BaAl2S4 (space group Cccm)
functional: ML-DFT-r2SCAN
phonon free energy at 200 K: 26.9 meV/atom

BiSb2S5 (space group C2)
functional: ML-r2SCAN+rVV10
phonon free energy at 200 K: 1.6 meV/atom

FePS (space group P2₁/c, monoclinic)
functional: ML-DFT-r2SCAN
phonon free energy at 200 K: 56.4 meV/atom

K₂Dy₃Cu₅S₆O₂ (space group Cc, monoclinic)
functional: ML-DFT-r2SCAN
phonon free energy at 200 K: 10.6 meV/atom

Pd₂Cu₃ (space group C2/m, monoclinic)
functional: ML-DFT-r2SCAN
phonon free energy at 200 K: 5.3 meV/atom

Dy₅Y₂Zn₃In₅ (space group Amm2, orthorhombic)
functional: ML-DFT-r2SCAN
phonon free energy at 200 K: -15.6 meV/atom

Mn₂Sn₅Pd₃Se₅ (space group P2₁3, cubic)
functional: ML-DFT-r2SCAN
phonon free energy at 200 K: -8.8 meV/atom

AgScCu₂F₈ (space group I422, tetragonal)
functional: ML-DFT-r2SCAN
phonon free energy at 200 K: 30.8 meV/atom

alpha-MnSO₄
functional: ML-r2SCAN+U
phonon free energy at 200 K: 79.5 meV/atom

PdCuF₄ (space group P2₁/c, monoclinic)
functional: ML-DFT-r2SCAN
phonon free energy at 200 K: 32.8 meV/atom

F₆H₄CdN₄S₂ (space group P2₁/m, monoclinic)
functional: ML-r2SCAN+rVV10
phonon free energy at 200 K: 120.4 meV/atom

C₄H₁₄F₂Sb₂O₁₀P₂U₂ (space group P1̄, triclinic)
functional: ML-r2SCAN+rVV10
phonon free energy at 200 K: 160.7 meV/atom